Output of a DFT surrogate for known or invented materials (not simulated directly)

## CaNi2P2 (P4/nmm)
ML-r2SCAN meta-GGA results
absorption of a small sphere in water (700 to 1350 nm): 6.77 μm²/μm³

## Ba$_{2}$Ca$_{5}$Ga$_{6}$La$_{3}$Sn$_{4}$ (No. 123)
ML-r2SCAN meta-GGA results
absorption of a small sphere in water (700 to 1350 nm): 5.00 μm²/μm³

## Au$_{7}$La$_{2}$Sb (No. 115)
ML-r2SCAN meta-GGA results
absorption of a small sphere in water (700 to 1350 nm): 5.49 μm²/μm³

## IrPd$_{12}$Pt$_{3}$ (No. 123)
ML-r2SCAN meta-GGA results
absorption of a small sphere in water (700 to 1350 nm): 2.31 μm²/μm³

## In$_{3}$PdSc$_{3}$ (No. 12)
ML-r2SCAN meta-GGA results
absorption of a small sphere in water (700 to 1350 nm): 6.10 μm²/μm³

## Ir$_{2}$La$_{2}$Mg$_{3}$PtY (No. 38)
ML-r2SCAN meta-GGA results
absorption of a small sphere in water (700 to 1350 nm): 5.18 μm²/μm³

## Ir$_{2}$RhSe$_{6}$ (No. 12)
ML-r2SCAN meta-GGA results
absorption of a small sphere in water (700 to 1350 nm): 3.61 μm²/μm³

## Ba$_{3}$O$_{10}$TaTi (No. 164)
ML-r²SCAN+U results
absorption of a small sphere in water (700 to 1350 nm): 6.20 μm²/μm³

## Ge$_{2}$MgSmZr (No. 127)
ML-r2SCAN meta-GGA results
absorption of a small sphere in water (700 to 1350 nm): 5.35 μm²/μm³

## La$_{2}$Ni$_{2}$Sn$_{3}$ (No. 63)
ML-r2SCAN meta-GGA results
absorption of a small sphere in water (700 to 1350 nm): 5.21 μm²/μm³

## Ca$_{2}$GaRu$_{7}$ (No. 115)
ML-r2SCAN meta-GGA results
absorption of a small sphere in water (700 to 1350 nm): 3.51 μm²/μm³

## Ga$_{4}$Mg$_{5}$Sr (No. 42)
ML-r2SCAN meta-GGA results
absorption of a small sphere in water (700 to 1350 nm): 3.52 μm²/μm³

## Bi$_{2}$SrZr (No. 166)
ML-r²SCAN+rVV10 results
absorption of a small sphere in water (700 to 1350 nm): 6.48 μm²/μm³

## Hf$_{10}$Mg$_{6}$Ni$_{5}$Zn$_{9}$ (No. 139)
ML-r2SCAN meta-GGA results
absorption of a small sphere in water (700 to 1350 nm): 4.13 μm²/μm³

## Ti9MnZn2Mo2Pt10 (P4/mmm)
ML-r2SCAN meta-GGA results
absorption of a small sphere in water (700 to 1350 nm): 4.10 μm²/μm³

## GaZr4S8 (R-3m)
ML-r²SCAN+rVV10 results
absorption of a small sphere in water (700 to 1350 nm): 5.56 μm²/μm³

## Ag$_{3}$Ba$_{2}$Pb$_{4}$Si (No. 115)
ML-r2SCAN meta-GGA results
absorption of a small sphere in water (700 to 1350 nm): 6.75 μm²/μm³

## GaNi$_{3}$Pa$_{4}$ (No. 166)
ML-r2SCAN meta-GGA results
absorption of a small sphere in water (700 to 1350 nm): 3.98 μm²/μm³

## Sc4Cd5Zn (P4/mmm)
ML-r2SCAN meta-GGA results
absorption of a small sphere in water (700 to 1350 nm): 7.15 μm²/μm³

## AgAl$_{7}$C$_{3}$La$_{6}$Pd$_{18}$ (No. 1)
ML-r2SCAN meta-GGA results
absorption of a small sphere in water (700 to 1350 nm): 5.79 μm²/μm³

## GaGe$_{6}$Te$_{8}$ (No. 148)
ML-r²SCAN+rVV10 results
absorption of a small sphere in water (700 to 1350 nm): 2.55 μm²/μm³

## Cu$_{12}$Pd$_{13}$Sb$_{2}$V$_{2}$ (No. 38)
ML-r2SCAN meta-GGA results
absorption of a small sphere in water (700 to 1350 nm): 3.61 μm²/μm³

## FeGeHfRh (No. 216)
ML-r2SCAN meta-GGA results
absorption of a small sphere in water (700 to 1350 nm): 5.31 μm²/μm³

## Al$_{6}$LaRh (No. 1)
ML-r2SCAN meta-GGA results
absorption of a small sphere in water (700 to 1350 nm): 4.59 μm²/μm³